Machine-learning estimates, not calculations

compound & functional & remark & separation work [J m-2] \\
\hline
Pt2Ge(10-10) on a ZnSnP2(110) substrate & surrogate r²SCAN+rVV10 & this method failed a lab check: work of separation & 2.01 \\